formula, symmetry, case, theory, remark, result
Sr4AuCu3, P4/mmm, -, ML-r2SCAN, -, rigidity modulus 18.2 GPa
Sn (100) deposited on rutile-type MgF2 (110), -, -, ML-r2SCAN+rVV10 with HSE06 band edges, -, electron Schottky barrier 2.65 eV
Sr3Se2O, P-3m1, "(10-12) surface, from the bulk band edges", ML-HSE06, -, VBM depth below vacuum 4.65 eV
Pb5Sb3In, P63/mcm, (21-32) surface, ML-r2SCAN, -, workfunction 4.02 eV
Y3TiO7, Cmcm, "migration of the Y vacancy, ion charge: 3, path: the easiest", ML-HSE06 on a learned potential's paths, -, barrier height for migration 1.83 eV
Hf0.7Ga0.3O1.85/GaSb, -, -, ML-r2SCAN with hybrid band edges, a learned potential made the glass; this method failed a lab check, electron barrier height 1.93 eV
YZrNbGa4Sb4, P4/mmm, -, ML-r2SCAN, -, E_f -0.44 eV atom⁻¹
Sr2Bi2O5, P21/m, -, ML-PBEsol, -, E_f -2.00 eV atom⁻¹
BaSr2Fe12O21, P-31c, -, ML-r2SCAN+U and HSE06, -, static dielectric constant 19.4
SrSi contact on Ga2AsSb (001), -, -, ML-r2SCAN, -, interfacial energy γ -0.56 J m⁻²
V(110) on Ru-ended RuSi(111) (caesium chloride structure), -, -, ML-r2SCAN+rVV10, this method failed a lab check, interface separation energy 4.58 J m⁻²
SrGa4O7, P63/m, "gallium–strontium anti-site defect pair, charge: 0", ML-r2SCAN, -, formation energy of a close antisite pair 4.85 eV